Output of a DFT surrogate for real and hypothetical materials (not simulated directly).

| formula | space group | theory | universal anisotropy index |
|---|---|---|---|
| La2Sn3Bi5 | Cmmm | ML-DFT-r2SCAN | 2.5 |